orthorhombic Na₂AgSb (space group Cmcm) / ML-r2SCAN+rVV10 / transverse speed of sound 1.9 km/s
Sr3PdSn3 (space group C2/m) / ML-r²SCAN / transverse speed of sound 2.1 km/s
triclinic C₁₆H₁₂N₂O₄BaS (space group P-1) / ML-r2SCAN+rVV10 / transverse speed of sound 1.9 km/s
monoclinic Pt₄InSn (space group Cm) / ML-r²SCAN / transverse speed of sound 1.8 km/s
rhombohedral IrPd₃Al₄ (space group R3) / ML-r²SCAN / transverse speed of sound 2.8 km/s
hexagonal Mn₂Zn₅ (space group P6₃/mmc) / ML-r²SCAN / transverse speed of sound 2.7 km/s
cubic BaTi₃Cu₇Se₁₀ (space group F-43m) / ML-r²SCAN / transverse speed of sound 1.9 km/s
orthorhombic Sr₄Pd (space group Cmce) / ML-r2SCAN+rVV10 / transverse speed of sound 1.6 km/s